Compound, Method, Remark, Electron barrier [eV]
amorphous Ta0.6As0.4O2.5 on GaN, ML-r²SCAN with hybrid band edges, a learned potential made the glass; this method failed a lab check, 1.49
amorphous Mg0.7Al0.3O1.15 on Ga2AsP, ML-r²SCAN with hybrid band edges, a learned potential made the glass; this method failed a lab check, 1.38
1L-MoS2 channel with an amorphous Hf0.6B0.4O1.8 dielectric, ML-r²SCAN with hybrid band edges, a learned potential made the glass; this method failed a lab check, 2.44
amorphous Ti0.9B0.1O1.95 on monolayer WSe2, ML-r²SCAN with hybrid band edges, a learned potential made the glass; this method failed a lab check, -0.35